Learned estimates of DFT results for real and hypothetical materials (not first-principles results)

ZrPo₂PdPt₂O₁₂ (P1̄) / ML-r2SCAN and HSE06 / low-frequency dielectric constant: 24.9
rubidium metatitanate (Cmcm) / ML-r2SCAN / hole effective mass: 2.99 m₀
Ge–a-BLaO₃ interface / ML-r2SCAN with hybrid band edges (remark: a learned potential made the glass; this method failed a lab check) / conduction-edge offset (BLaO₃ relative to Ge): 3.45 eV
NaV₂O₆ (P1̄), temp. 300 K / ML-r2SCAN / lattice thermal conductivity κl in the absence of isotopic disorder: 2.65 W m⁻¹ K⁻¹